{"formula": "interface of Si₀.₉₀₆₂₅Ge₀.₀₆₂₅Sn₀.₀₃₁₂₅ with SiGe (Ge content 37.5%) grown on GaAs(110)", "xc": "ML-HSE06 + spin-orbit coupling", "remark": "this method failed a lab check", "valence-band offset (Si₀.₉₀₆₂₅Ge₀.₀₆₂₅Sn₀.₀₃₁₂₅ minus Si₀.₆₂₅Ge₀.₃₇₅) [eV]": -0.1}
{"formula": "interface of InAsSb (Sb content 6.25%) with InAlSb (In content 56.25%) grown on InP(001)", "xc": "ML-HSE06 + spin-orbit coupling", "remark": "this method failed a lab check", "valence-band offset (InAs₀.₉₃₇₅Sb₀.₀₆₂₅ minus In₀.₅₆₂₅Al₀.₄₃₇₅Sb) [eV]": -0.6}
{"formula": "interface of CdSe with In₀.₀₆₂₅Al₀.₉₃₇₅As₀.₁₂₅Sb₀.₈₇₅ grown on InP₀.₆₂₅Sb₀.₃₇₅(001)", "xc": "ML-HSE06 + spin-orbit coupling", "remark": "this method failed a lab check", "valence-band offset (CdSe minus In₀.₀₆₂₅Al₀.₉₃₇₅As₀.₁₂₅Sb₀.₈₇₅) [eV]": -1.1}
{"formula": "Hg0.5625Zn0.3125Mg0.125Se/Si0.625Ge0.375 on AlAs(001)", "xc": "ML-HSE06 + spin-orbit coupling", "remark": "this method failed a lab check", "valence-band offset (Hg₀.₅₆₂₅Zn₀.₃₁₂₅Mg₀.₁₂₅Se minus Si₀.₆₂₅Ge₀.₃₇₅) [eV]": -0.4}
{"formula": "In0.6875Ga0.3125As/In0.8125Ga0.1875As0.625P0.375 on InP(110)", "xc": "ML-HSE06 + spin-orbit coupling", "remark": "this method failed a lab check", "valence-band offset (In₀.₆₈₇₅Ga₀.₃₁₂₅As minus In₀.₈₁₂₅Ga₀.₁₈₇₅As₀.₆₂₅P₀.₃₇₅) [eV]": 0.2}
{"formula": "In0.625Al0.375Sb/In0.1875Al0.3125Ga0.5Sb on In0.25Al0.75Sb(001)", "xc": "ML-HSE06 + spin-orbit coupling", "remark": "this method failed a lab check", "valence-band offset (In₀.₆₂₅Al₀.₃₇₅Sb minus In₀.₁₈₇₅Al₀.₃₁₂₅Ga₀.₅Sb) [eV]": 0.0}
{"formula": "interface of In₀.₃₁₂₅Al₀.₃₇₅Ga₀.₃₁₂₅As with Al₀.₉₃₇₅Ga₀.₀₆₂₅As₀.₀₆₂₅P₀.₉₃₇₅ grown on GaAs(110)", "xc": "ML-HSE06 + spin-orbit coupling", "remark": "this method failed a lab check", "valence-band offset (In₀.₃₁₂₅Al₀.₃₇₅Ga₀.₃₁₂₅As minus Al₀.₉₃₇₅Ga₀.₀₆₂₅As₀.₀₆₂₅P₀.₉₃₇₅) [eV]": 0.8}
{"formula": "interface of AlGaN (Al content 12.5%) with InAlN (In content 31.25%) grown on Al₀.₀₆₂₅Ga₀.₉₃₇₅N(0001)", "xc": "ML-HSE06 + spin-orbit coupling", "remark": "this method failed a lab check", "valence-band offset (Al₀.₁₂₅Ga₀.₈₇₅N minus In₀.₃₁₂₅Al₀.₆₈₇₅N) [eV]": -0.1}
{"formula": "In0.6875Ga0.3125P/Al0.625Ga0.375As0.625Sb0.375 on InP(001)", "xc": "ML-HSE06 + spin-orbit coupling", "remark": "this method failed a lab check", "valence-band offset (In₀.₆₈₇₅Ga₀.₃₁₂₅P minus Al₀.₆₂₅Ga₀.₃₇₅As₀.₆₂₅Sb₀.₃₇₅) [eV]": -0.4}
{"formula": "interface of AlGaP (Al content 12.5%) with GaAsP (P content 87.5%) grown on Al₀.₁₂₅Ga₀.₈₇₅P(110)", "xc": "ML-HSE06 + spin-orbit coupling", "remark": "this method failed a lab check", "valence-band offset (Al₀.₁₂₅Ga₀.₈₇₅P minus GaAs₀.₁₂₅P₀.₈₇₅) [eV]": -0.2}
{"formula": "interface of InGaAs (In content 56.25%) with Hg₀.₂₅Zn₀.₁₈₇₅Mg₀.₅₆₂₅Se grown on InP(001)", "xc": "ML-HSE06 + spin-orbit coupling", "remark": "this method failed a lab check", "valence-band offset (In₀.₅₆₂₅Ga₀.₄₃₇₅As minus Hg₀.₂₅Zn₀.₁₈₇₅Mg₀.₅₆₂₅Se) [eV]": 1.0}
{"formula": "interface of AlGaP (Al content 6.25%) with Al₀.₈₇₅Ga₀.₁₂₅As₀.₂₅P₀.₇₅ grown on In₀.₁₂₅Al₀.₈₇₅As(001)", "xc": "ML-HSE06 + spin-orbit coupling", "remark": "this method failed a lab check", "valence-band offset (Al₀.₀₆₂₅Ga₀.₉₃₇₅P minus Al₀.₈₇₅Ga₀.₁₂₅As₀.₂₅P₀.₇₅) [eV]": 0.4}